triclinic N9H6O8Sr2 [P-1, no. 2]
functional: ML-r2SCAN+rVV10 shifted to the HSE06 gap
birefringence (λ = 589 nm): 0.45

C10H16Br2Ti4O8 [Pc]
functional: ML-r2SCAN+rVV10
electron density-of-states effective mass: 14.1 m₀

tetragonal NiAu2Zn3 [P4/mmm, no. 123]
functional: ML-r²SCAN
lowest Drude plasma frequency: 7.02 eV

orthorhombic Ca2ZnWN4 [Pmn2_1, no. 31]
functional: ML-r²SCAN
hole effective mass along c: 3.3 m₀

MgCoF4 [I41md]
functional: ML-r2SCAN+U
magnetization M: 0.000 μ_B/atom

WGa [Pm-3m], neutral W vacancy, W-rich
functional: ML-r²SCAN
formation energy of the unrelaxed defect: 0.64 eV

Sc3RuAu2Ga3 [P-62m]
functional: ML-r²SCAN
absorption cross section per particle volume (C_abs/V) for a small sphere immersed in water, 700 to 1350 nm: 6.17 μm²/μm³

hexagonal Hf5Sc14TiIn2Au4 [P6_3mc, no. 186]
functional: ML-r²SCAN
electrical resistivity times electron mean free path (ρ·λ) for transport along the best axis: 28.4 ×10⁻¹⁶ Ω m²